Estimates for ideal, clean interfaces

{"compound": "P-6m2 tungsten mononitride (0001)/P-6m2 zirconium monotelluride (11-20)", "method": "surrogate r2SCAN+rVV10", "work per unit area to separate the interface into two free surfaces [J/m²]": 3.1}
{"compound": "Im-3m iron(100)/Pbcn FeAl3Si2(001)", "method": "surrogate r2SCAN+rVV10", "work per unit area to separate the interface into two free surfaces [J/m²]": 4.2}
{"compound": "P6222 niobium digermanide (10-10)/I-42d zinc tin arsenide (110)", "method": "surrogate r2SCAN+rVV10", "remark": "this method failed a lab check: work of separation", "work per unit area to separate the interface into two free surfaces [J/m²]": 1.6}
{"compound": "P63/mmc Sr(10-10) on P4/mmm NbIr(101)", "method": "surrogate r2SCAN+rVV10", "work per unit area to separate the interface into two free surfaces [J/m²]": 2.1}
{"compound": "Fm-3m terbium arsenide (100)/R3m zirconium dichloride (0001)", "method": "surrogate r2SCAN+rVV10", "remark": "this method failed a lab check: work of separation", "work per unit area to separate the interface into two free surfaces [J/m²]": 0.3}
{"compound": "Fm-3m triiron aluminide (100)/P63/mmc dysprosium(10-10)", "method": "surrogate r2SCAN+rVV10", "work per unit area to separate the interface into two free surfaces [J/m²]": 3.2}
{"compound": "Fm-3m Co2MnGa(110)/R-3m bismuth telluride (0001)", "method": "surrogate r2SCAN+rVV10", "remark": "this method failed a lab check: work of separation", "work per unit area to separate the interface into two free surfaces [J/m²]": 1}
{"compound": "Cmcm hafnium pentatelluride (010)/P-3m1 SrMg2Bi2(0001)", "method": "surrogate r2SCAN+rVV10", "remark": "this method failed a lab check: work of separation", "work per unit area to separate the interface into two free surfaces [J/m²]": 0.4}
{"compound": "Pm-3m VIr3(111)/C2/m indium disilicate (110)", "method": "surrogate r2SCAN+rVV10", "remark": "this method failed a lab check: work of separation", "work per unit area to separate the interface into two free surfaces [J/m²]": 1.8}
{"compound": "Pnma strontium yttrium oxide (001)/P42/mnm manganese(II) fluoride (110)", "method": "surrogate r2SCAN+rVV10", "work per unit area to separate the interface into two free surfaces [J/m²]": 1.2}
{"compound": "P-6m2 MoP(0001) on Cmc21 Ca3Ti2O7(110)", "method": "surrogate r2SCAN+rVV10", "remark": "this method failed a lab check: work of separation", "work per unit area to separate the interface into two free surfaces [J/m²]": 1.7}
{"compound": "Fd-3m MgCu2(111)/P-6m2 tantalum nitride (11-20)", "method": "surrogate r2SCAN+rVV10", "work per unit area to separate the interface into two free surfaces [J/m²]": 3}
{"compound": "ruthenium aluminide (110) on rutile-type tin dioxide (101)", "method": "surrogate r2SCAN+rVV10", "remark": "this method failed a lab check: a work of adhesion's change between two substrates", "reversible work per unit area to separate the interface into two free surfaces [J/m²]": 2.7}
{"compound": "I41md niobium phosphide (103)/Pnnm copper diselenide (001)", "method": "surrogate r2SCAN+rVV10", "work per unit area to separate the interface into two free surfaces [J/m²]": 1.3}
{"compound": "Pm-3m TbZn(100)/I41/a hafnium germanate (001)", "method": "surrogate r2SCAN+rVV10", "remark": "this method failed a lab check: work of separation", "work per unit area to separate the interface into two free surfaces [J/m²]": 3.3}
{"compound": "Pnma Ru4Si3(001) on Fm-3m HfN(100)", "method": "surrogate r2SCAN+rVV10", "work per unit area to separate the interface into two free surfaces [J/m²]": 3.2}
{"compound": "P-3m1 CaMg2Sb2(0001)/Fm-3m potassium hydride (100)", "method": "surrogate r2SCAN+rVV10", "work per unit area to separate the interface into two free surfaces [J/m²]": 0.6}
{"compound": "I4/mcm pentavanadium trisilicide (101)/P4/mmm iron platinum (001)", "method": "surrogate r2SCAN+rVV10", "work per unit area to separate the interface into two free surfaces [J/m²]": 4.8}
{"compound": "R32 Ni3Se2(10-11) on Im-3m Cs(110)", "method": "surrogate r2SCAN+rVV10", "work per unit area to separate the interface into two free surfaces [J/m²]": 0.9}
{"compound": "I41/a BaWO4(001) on Pm-3m BaSnO3(110)", "method": "surrogate r2SCAN+rVV10", "work per unit area to separate the interface into two free surfaces [J/m²]": 1}
{"compound": "Pnma zirconium monogermanide (001)/P-3m1 Sb2Te(0001)", "method": "surrogate r2SCAN+rVV10", "work per unit area to separate the interface into two free surfaces [J/m²]": 0.9}
{"compound": "P6/mmm tantalum diboride (10-11)/P4/mbm V3B2(100)", "method": "surrogate r2SCAN+rVV10", "work per unit area to separate the interface into two free surfaces [J/m²]": 4.4}
{"compound": "P-421c tetrapalladium sulfide (001)/Fd-3m HfW2(100)", "method": "surrogate r2SCAN+rVV10", "work per unit area to separate the interface into two free surfaces [J/m²]": 5.6}
{"compound": "Pm-3m TbMg(100) on Pm-3m BaSnO3(100)", "method": "surrogate r2SCAN+rVV10", "remark": "this method failed a lab check: work of separation", "work per unit area to separate the interface into two free surfaces [J/m²]": 3.8}
{"compound": "P3121 germanium dioxide (10-11)/F-43m beryllium sulfide (110)", "method": "surrogate r2SCAN+rVV10", "work per unit area to separate the interface into two free surfaces [J/m²]": 0.8}
{"compound": "P-6m2 niobium nitride (10-11)/P4/mmm PdHg(110)", "method": "surrogate r2SCAN+rVV10", "work per unit area to separate the interface into two free surfaces [J/m²]": 2.9}
{"compound": "P63/mmc lutetium(10-11)/I41md tantalum arsenide (103)", "method": "surrogate r2SCAN+rVV10", "work per unit area to separate the interface into two free surfaces [J/m²]": 3.1}
{"compound": "P63/mmc cobalt(10-11)/Cmc21 Mg2PN3(100)", "method": "surrogate r2SCAN+rVV10", "remark": "this method failed a lab check: work of separation", "work per unit area to separate the interface into two free surfaces [J/m²]": 1.2}
{"compound": "Fm-3m Co2MnSi(111)/P63/mmc ruthenium(0001)", "method": "surrogate r2SCAN+rVV10", "work per unit area to separate the interface into two free surfaces [J/m²]": 4.6}
{"compound": "P42/mnm CoGa3(001)/Im-3m Ir3Ge7(100)", "method": "surrogate r2SCAN+rVV10", "work per unit area to separate the interface into two free surfaces [J/m²]": 2.6}
{"compound": "Im-3m niobium(110)/Cmcm SrSn(010)", "method": "surrogate r2SCAN+rVV10", "work per unit area to separate the interface into two free surfaces [J/m²]": 1.5}
{"compound": "Pm-3m YbHg(111)/P6322 barium aluminate (10-10)", "method": "surrogate r2SCAN+rVV10", "remark": "this method failed a lab check: work of separation", "work per unit area to separate the interface into two free surfaces [J/m²]": 2}